Estimates, from a fitted model

Columns: ML-estimated bulk modulus K [GPa]; ML-estimated Debye temperature θ_D [K]; ML-estimated volume per atom [Å³]; ML-estimated rigidity [GPa]; ML-estimated thermal conductivity [W/(m K)]
MgCo6Pt6Cl2O29 | 120 370 11.9 49 7.3
Ga0.78Fe0.22AsO4 | 52 360 13.4 27 3.96
AgSbTe3 | 43 153 29 15 5.4
Pb0.94Fe0.06Zr0.28Ti0.72O3 | 80 316 13.1 43 1.54
Dy2Si4CN6 | 160 637 11.7 110 6.6
Mg4Nb2S9 | 62 355 19.8 31 1.74
Nb0.1Ta1.9N3 | 310 479 11.0 150 11.9
Cd2GeSe4 | 39 193 26 17 1.35